Compound & Space group & System & Method & Surface energy [J/m2] \\
\hline
ordered FeGa₂.₅Al₀.₅ & P2₁, No. 4 & (10-2) surface & ML-r2SCAN & 1.24 \\
Ti₃Zr₃Si₃B & P-3, No. 147 & (10-10) surface & ML-r2SCAN & 2.09 \\